Learned estimates of DFT results.

## CaLaAg₂O₄ (space group Pnma)
ML-r2SCAN+rVV10 results
volume: 15.2 Å³/atom